{"compound": "Ba2HgO3", "space_group": "R-3m, #166", "method": "ML-hybrid DFT (HSE06)", "estimated energy gap [eV]": 3.67}
{"compound": "face-centered cubic Ru", "system": "isolated Ga solute atom", "method": "ML-DFT (r2SCAN)", "solution energy E_sol (elemental solute reference) [eV]": -0.33}
{"compound": "Hf5InBi3", "space_group": "P63/mcm, #193", "system": "(10-11) facet", "method": "ML-DFT (r2SCAN)", "surface energy [J/m2]": 1.08}
{"compound": "NaCuGaF6", "space_group": "P21/c", "method": "ML-DFT (r2SCAN)", "hole mass [m₀]": 28.6}
{"compound": "ZnInSnBr2F4", "space_group": "C2", "system": "(100) surface, from the bulk band edges", "method": "ML-r2SCAN+U", "valence band maximum below the vacuum level [eV]": 6.18}
{"compound": "Zn9P2Se6", "space_group": "Imm2, #44", "system": "(110) facet", "method": "ML-r2SCAN+rVV10", "valence band maximum below the vacuum level [eV]": 5.60}
{"compound": "Y3Au4Al2", "space_group": "Amm2", "method": "ML-DFT (r2SCAN)", "elastic shear modulus [GPa]": 36.1}
{"compound": "ZnIr2S4", "space_group": "P-3m1, #164", "method": "ML-DFT (r2SCAN)", "electronic part of the relative permittivity at the r²SCAN level": 12.7}
{"compound": "C6H6KAgO7", "space_group": "P3221", "method": "ML-r2SCAN+rVV10", "hole mass [m₀]": 8.9}
{"compound": "SrBe2B12O21", "space_group": "Pm, #6", "method": "ML-DFT (r2SCAN)", "elastic shear modulus [GPa]": 84}
{"compound": "Tl4Cu9Ag3S12", "space_group": "C2/m, #12", "system": "(111) facet", "method": "ML-DFT (r2SCAN)", "electron work function [eV]": 4.94}
{"compound": "CsS3O2", "space_group": "P-3m1, #164", "system": "(0001) facet", "method": "ML-r2SCAN+rVV10", "surface energy [J/m2]": 0.21}
{"compound": "Ca6La2Te3O18", "space_group": "R-3m, #166", "method": "ML-DFT (r2SCAN)", "enthalpy of formation [eV/atom]": -2.60}
{"compound": "C15H14N4O", "space_group": "P21, #4", "method": "ML-r2SCAN+rVV10", "hole mass [m₀]": 9.1}
{"compound": "Zn3BeSe4", "space_group": "I-42m, #121", "system": "Cr at the Be position", "method": "ML-r2SCAN with HSE06 band edges", "remark": "further charges may be stable", "charge-state transition level (+/0) referenced to the VBM [eV]": 0.85}
{"compound": "PbNi2V2O8", "space_group": "I41cd, #110", "method": "ML-HSE06, on the structure from r2SCAN+U", "optical dielectric constant": 4.68}